Estimated by a model fitted to DFT

Within estimated DFT-HSE06, K on the Zr site complexed with an O-on-Zr antisite defect in ZrHfO4 in Pc (ordered alloy structure) is found to have a binding energy of the complex (> 0 is attractive) for (K_{Zr}–O_{Zr})^{0} from K_{Zr}^{-1} + O_{Zr}^{+1} of 1.94 eV.
Within ML-DFT-HSE06, migration of the Co interstitial in monoclinic ZrO2 in P21/c (+2 charge state) is found to have a migration barrier of 3.11 eV.
Within surrogate DFT-HSE06, Cl on the O site complexed with In on the Ge site in rutile GeO2 in P42/mnm is found to have a binding energy of the complex (> 0 is attractive) for neutral pair from neutral constituents of 3.99 eV.
Within surrogate DFT-r2SCAN, migration of the W interstitial in θ-Al2O3 in C2/m (+1 charge state) is found to have a migration barrier of 0.88 eV.
Within estimated DFT-r2SCAN, migration of the Lu interstitial in monoclinic HfO2 in P21/c (+3 charge state) is found to have a migration barrier of 2.26 eV.
Within ML-predicted DFT-r2SCAN, diffusion of Si-site Mg via Si vacancies in 3C-SiC in F-43m (+2 charge state) is found to have a migration barrier of 5.28 eV.